Estimated by a model fitted to DFT

{"formula": "NiSb2(101) on a Li2AgSb(100) substrate", "xc": "ML-estimated r2SCAN+rVV10", "remark": "this method failed a lab check: work of separation", "work of separation [J/m²]": 1}